These calculated values have been blurred a little, so none is exact.

Based on approximate r²SCAN+rVV10 with HSE06 band edges, the valence-band offset (Ca2GeO4 minus RbPrSe2) for RbPrSe2(10-11) covered by Ca2GeO4(100) (remark: 4f levels left out) is estimated at -2.14 eV.
Method: approximate r²SCAN+rVV10 with HSE06 band edges; property: valence-band offset (CdS minus Li2AgSb); structure: Li2AgSb(110) covered by hexagonal CdS(11-20); value: about -2.3 eV.
With approximate r²SCAN+rVV10 with HSE06 band edges, the valence-band offset (TiO2 minus MgTe) for P42/mnm TiO2(100) on P63mc MgTe(10-10) is -2.1 eV.
Note on P4mm BaTiO3(210) on P63/mmc Li3As(10-10): valence-band offset (BaTiO3 minus Li3As) with approximate r²SCAN+rVV10 with HSE06 band edges is -3.84 eV.
The entry for Pmn21 Ag3PSe4(010) on P4/nmm LaOF(101) records the approximate r²SCAN+rVV10 with HSE06 band edges valence-band offset (Ag3PSe4 minus LaOF) as about 2.44 eV.
For the valence-band offset (Bi2Se3 minus LaOS) for R-3m Bi2Se3(0001) on Cmce LaOS(110), the approximate r²SCAN+rVV10 with HSE06 band edges value is -1.3 eV.
Approximate r²SCAN+rVV10 with HSE06 band edges puts the valence-band offset (Sc2O3 minus SiO2) for SiO2(100) (I-42d) covered by Sc2O3(110) at about 0.3 eV.
The valence-band offset (ZnSnAs2 minus TlAsS2) that approximate r²SCAN+rVV10 with HSE06 band edges assigns to TlAsS2(001) covered by ZnSnAs2(100) is about 1.7 eV.
Modelling Sr4As2O(001) covered by GeSe(001) with approximate r²SCAN+rVV10 with HSE06 band edges, one finds that the valence-band offset (GeSe minus Sr4As2O) is about -0.17 eV.
Approximate r²SCAN+rVV10 with HSE06 band edges predicts the valence-band offset (HfO2 minus SiC2N4) for Fm-3m HfO2(111) on Pn-3m SiC2N4(111) to be -0.76 eV.
The entry for YTaO4(001) covered by Bi2SiO5(100) records the approximate r²SCAN+rVV10 with HSE06 band edges valence-band offset (Bi2SiO5 minus YTaO4) as about -0.08 eV.
The approximate r²SCAN+rVV10 with HSE06 band edges prediction for the valence-band offset (HfS2 minus Na3P) of Na3P(0001) covered by HfS2(0001) is about -1.87 eV.
In the approximate r²SCAN+rVV10 with HSE06 band edges description of MgAs4(100) covered by WO3(001), the valence-band offset (WO3 minus MgAs4) is -1.52 eV.
We consider Sr3P2O8(0001) covered by BaTe3(100), for which the approximate r²SCAN+rVV10 with HSE06 band edges valence-band offset (BaTe3 minus Sr3P2O8) is 0.6 eV.
Modelling BAs(110) covered by ZrSe3(001) with approximate r²SCAN+rVV10 with HSE06 band edges, one finds that the valence-band offset (ZrSe3 minus BAs) is about -0.5 eV.
The entry for MgF2(110) covered by CuCl(110) records the approximate r²SCAN+rVV10 with HSE06 band edges valence-band offset (CuCl minus MgF2) as 5.4 eV.
[approximate r²SCAN+rVV10 with HSE06 band edges] The valence-band offset (BeO minus GeS) for GeS(100) covered by BeO(10-10) is about -3.4 eV.
Method: approximate r²SCAN+rVV10 with HSE06 band edges; property: valence-band offset (BAs minus Cu3TaSe4); structure: Cu3TaSe4(110) covered by BAs(110); value: about 0.60 eV.
